Predictions of a model fitted to DFT for possibly hypothetical materials (not calculations).

With ML-HSE06 with spin–orbit coupling, we obtain for an Al<sub>0.5</sub>Ga<sub>0.5</sub>As/ZnSe<sub>0.8125</sub>Te<sub>0.1875</sub> heterostructure on GaAs(110) (remark: this method failed a lab check) a band offset VBM(Al<sub>0.5</sub>Ga<sub>0.5</sub>As) − VBM(ZnSe<sub>0.8125</sub>Te<sub>0.1875</sub>) of 0.4 eV.
Calculations on a Hg<sub>0.1875</sub>Cd<sub>0.8125</sub>S/In<sub>0.3125</sub>Ga<sub>0.6875</sub>As<sub>0.3125</sub>P<sub>0.6875</sub> heterostructure on InP(001) with ML-HSE06 with spin–orbit coupling (remark: this method failed a lab check) yield a band offset VBM(Hg<sub>0.1875</sub>Cd<sub>0.8125</sub>S) − VBM(In<sub>0.3125</sub>Ga<sub>0.6875</sub>As<sub>0.3125</sub>P<sub>0.6875</sub>) of -1.0 eV.
Calculations on a GaAs<sub>0.875</sub>Sb<sub>0.125</sub>/In<sub>0.125</sub>Ga<sub>0.875</sub>As<sub>0.75</sub>P<sub>0.25</sub> heterostructure on GaAs(001) with ML-HSE06 with spin–orbit coupling (remark: this method failed a lab check) yield a band offset VBM(GaAs<sub>0.875</sub>Sb<sub>0.125</sub>) − VBM(In<sub>0.125</sub>Ga<sub>0.875</sub>As<sub>0.75</sub>P<sub>0.25</sub>) of 0.3 eV.
With ML-HSE06 with spin–orbit coupling, we obtain for an In<sub>0.8125</sub>Ga<sub>0.1875</sub>As/In<sub>0.5</sub>Al<sub>0.5</sub>P<sub>0.5</sub>Sb<sub>0.5</sub> heterostructure on InP(001) (remark: this method failed a lab check) a band offset VBM(In<sub>0.8125</sub>Ga<sub>0.1875</sub>As) − VBM(In<sub>0.5</sub>Al<sub>0.5</sub>P<sub>0.5</sub>Sb<sub>0.5</sub>) of 0.0 eV.
With ML-HSE06 with spin–orbit coupling, we obtain for AlP0.75Sb0.25/In0.3125Al0.6875As0.125P0.875 on Ge(001) (remark: this method failed a lab check) a band offset VBM(AlP<sub>0.75</sub>Sb<sub>0.25</sub>) − VBM(In<sub>0.3125</sub>Al<sub>0.6875</sub>As<sub>0.125</sub>P<sub>0.875</sub>) of 0.4 eV.
With ML-HSE06 with spin–orbit coupling, we obtain for an In<sub>0.375</sub>Al<sub>0.5625</sub>Ga<sub>0.0625</sub>P/In<sub>0.5</sub>Ga<sub>0.5</sub>P heterostructure on GaP(001) (remark: this method failed a lab check) a band offset VBM(In<sub>0.375</sub>Al<sub>0.5625</sub>Ga<sub>0.0625</sub>P) − VBM(In<sub>0.5</sub>Ga<sub>0.5</sub>P) of -0.3 eV.
Calculations on an In<sub>0.6875</sub>Al<sub>0.3125</sub>P/Al<sub>0.75</sub>Ga<sub>0.25</sub>As<sub>0.8125</sub>P<sub>0.1875</sub> heterostructure on GaAs(001) with ML-HSE06 with spin–orbit coupling (remark: this method failed a lab check) yield a band offset VBM(In<sub>0.6875</sub>Al<sub>0.3125</sub>P) − VBM(Al<sub>0.75</sub>Ga<sub>0.25</sub>As<sub>0.8125</sub>P<sub>0.1875</sub>) of -0.1 eV.
With ML-HSE06 with spin–orbit coupling, we obtain for a GaSb/InSb heterostructure on In<sub>0.6875</sub>Ga<sub>0.3125</sub>Sb(001) (remark: this method failed a lab check) a band offset VBM(GaSb) − VBM(InSb) of 0.1 eV.
Calculations on an In<sub>0.1875</sub>Ga<sub>0.8125</sub>Sb/In<sub>0.375</sub>Ga<sub>0.625</sub>Sb heterostructure on In<sub>0.25</sub>Al<sub>0.75</sub>Sb(110) with ML-HSE06 with spin–orbit coupling (remark: this method failed a lab check) yield a band offset VBM(In<sub>0.1875</sub>Ga<sub>0.8125</sub>Sb) − VBM(In<sub>0.375</sub>Ga<sub>0.625</sub>Sb) of 0.0 eV.
With ML-HSE06 with spin–orbit coupling, we obtain for a Hg<sub>0.5625</sub>Cd<sub>0.4375</sub>Te/CdTe heterostructure on Hg<sub>0.3125</sub>Cd<sub>0.6875</sub>Te(001) (remark: this method failed a lab check) a band offset VBM(Hg<sub>0.5625</sub>Cd<sub>0.4375</sub>Te) − VBM(CdTe) of 0.3 eV.
Calculations on Al0.6875Ga0.3125As/Al0.875Ga0.125As on GaAs(001) with ML-HSE06 with spin–orbit coupling (remark: this method failed a lab check) yield a band offset VBM(Al<sub>0.6875</sub>Ga<sub>0.3125</sub>As) − VBM(Al<sub>0.875</sub>Ga<sub>0.125</sub>As) of 0.1 eV.
With ML-HSE06 with spin–orbit coupling, we obtain for an In<sub>0.6875</sub>Al<sub>0.125</sub>Ga<sub>0.1875</sub>As/In<sub>0.9375</sub>Ga<sub>0.0625</sub>P heterostructure on InP(001) (remark: this method failed a lab check) a band offset VBM(In<sub>0.6875</sub>Al<sub>0.125</sub>Ga<sub>0.1875</sub>As) − VBM(In<sub>0.9375</sub>Ga<sub>0.0625</sub>P) of 0.4 eV.
With ML-HSE06 with spin–orbit coupling, we obtain for Si0.8125Ge0.15625Sn0.03125/Si0.5Ge0.5 on Si(110) (remark: this method failed a lab check) a band offset VBM(Si<sub>0.8125</sub>Ge<sub>0.15625</sub>Sn<sub>0.03125</sub>) − VBM(Si<sub>0.5</sub>Ge<sub>0.5</sub>) of -0.2 eV.
With ML-HSE06 with spin–orbit coupling, we obtain for Zn0.1875Cd0.8125Se/Hg0.1875Cd0.5Mg0.3125Se on InP(001) (remark: this method failed a lab check) a band offset VBM(Zn<sub>0.1875</sub>Cd<sub>0.8125</sub>Se) − VBM(Hg<sub>0.1875</sub>Cd<sub>0.5</sub>Mg<sub>0.3125</sub>Se) of 0.1 eV.
With ML-HSE06 with spin–orbit coupling, we obtain for a MgS<sub>0.4375</sub>Te<sub>0.5625</sub>/In<sub>0.375</sub>Al<sub>0.625</sub>As<sub>0.5</sub>Sb<sub>0.5</sub> heterostructure on AlAs<sub>0.625</sub>Sb<sub>0.375</sub>(001) (remark: this method failed a lab check) a band offset VBM(MgS<sub>0.4375</sub>Te<sub>0.5625</sub>) − VBM(In<sub>0.375</sub>Al<sub>0.625</sub>As<sub>0.5</sub>Sb<sub>0.5</sub>) of -1.2 eV.
With ML-HSE06 with spin–orbit coupling, we obtain for an In<sub>0.375</sub>Al<sub>0.625</sub>Sb/In<sub>0.1875</sub>Al<sub>0.8125</sub>Sb heterostructure on GaSb(001) (remark: this method failed a lab check) a band offset VBM(In<sub>0.375</sub>Al<sub>0.625</sub>Sb) − VBM(In<sub>0.1875</sub>Al<sub>0.8125</sub>Sb) of 0.1 eV.
Calculations on an In<sub>0.1875</sub>Al<sub>0.5625</sub>Ga<sub>0.25</sub>P/In<sub>0.5</sub>Al<sub>0.3125</sub>Ga<sub>0.1875</sub>P heterostructure on GaAs(110) with ML-HSE06 with spin–orbit coupling (remark: this method failed a lab check) yield a band offset VBM(In<sub>0.1875</sub>Al<sub>0.5625</sub>Ga<sub>0.25</sub>P) − VBM(In<sub>0.5</sub>Al<sub>0.3125</sub>Ga<sub>0.1875</sub>P) of -0.1 eV.
Calculations on an In<sub>0.1875</sub>Al<sub>0.125</sub>Ga<sub>0.6875</sub>As/In<sub>0.375</sub>Al<sub>0.3125</sub>Ga<sub>0.3125</sub>P heterostructure on Ge(110) with ML-HSE06 with spin–orbit coupling (remark: this method failed a lab check) yield a band offset VBM(In<sub>0.1875</sub>Al<sub>0.125</sub>Ga<sub>0.6875</sub>As) − VBM(In<sub>0.375</sub>Al<sub>0.3125</sub>Ga<sub>0.3125</sub>P) of 0.7 eV.
Calculations on an In<sub>0.875</sub>Ga<sub>0.125</sub>P/GaSb heterostructure on InAs(110) with ML-HSE06 with spin–orbit coupling (remark: this method failed a lab check) yield a band offset VBM(In<sub>0.875</sub>Ga<sub>0.125</sub>P) − VBM(GaSb) of -0.9 eV.
Calculations on ZnSe/Si0.3125Ga0.6875 on Ge(110) with ML-HSE06 with spin–orbit coupling (remark: this method failed a lab check) yield a band offset VBM(ZnSe) − VBM(Si<sub>0.3125</sub>Ga<sub>0.6875</sub>) of -1.2 eV.
Calculations on GaP0.375Sb0.625/In0.4375Ga0.5625As0.25P0.75 on InP(110) with ML-HSE06 with spin–orbit coupling (remark: this method failed a lab check) yield a band offset VBM(GaP<sub>0.375</sub>Sb<sub>0.625</sub>) − VBM(In<sub>0.4375</sub>Ga<sub>0.5625</sub>As<sub>0.25</sub>P<sub>0.75</sub>) of 0.6 eV.
With ML-HSE06 with spin–orbit coupling, we obtain for a GaAs<sub>0.1875</sub>P<sub>0.8125</sub>/In<sub>0.0625</sub>Ga<sub>0.9375</sub>As<sub>0.8125</sub>P<sub>0.1875</sub> heterostructure on GaAs<sub>0.875</sub>Sb<sub>0.125</sub>(001) (remark: this method failed a lab check) a band offset VBM(GaAs<sub>0.1875</sub>P<sub>0.8125</sub>) − VBM(In<sub>0.0625</sub>Ga<sub>0.9375</sub>As<sub>0.8125</sub>P<sub>0.1875</sub>) of -0.1 eV.
With ML-HSE06 with spin–orbit coupling, we obtain for a Ge<sub>0.9375</sub>Sn<sub>0.0625</sub>/In<sub>0.3125</sub>Al<sub>0.125</sub>Ga<sub>0.5625</sub>P heterostructure on AlP<sub>0.8125</sub>Sb<sub>0.1875</sub>(001) (remark: this method failed a lab check) a band offset VBM(Ge<sub>0.9375</sub>Sn<sub>0.0625</sub>) − VBM(In<sub>0.3125</sub>Al<sub>0.125</sub>Ga<sub>0.5625</sub>P) of 1.3 eV.
Calculations on an In<sub>0.1875</sub>Ga<sub>0.8125</sub>As<sub>0.1875</sub>P<sub>0.8125</sub>/AlAs<sub>0.9375</sub>Sb<sub>0.0625</sub> heterostructure on GaAs(001) with ML-HSE06 with spin–orbit coupling (remark: this method failed a lab check) yield a band offset VBM(In<sub>0.1875</sub>Ga<sub>0.8125</sub>As<sub>0.1875</sub>P<sub>0.8125</sub>) − VBM(AlAs<sub>0.9375</sub>Sb<sub>0.0625</sub>) of 0.1 eV.